Machine-learning estimates, not calculations

With ML-r²SCAN+rVV10, we obtain for Fm-3m LaSe(100) on Fm-3m Rb2PtCl6(100) (remark: this method failed a lab check: work of separation) a work of separation of 0.44 J m-2.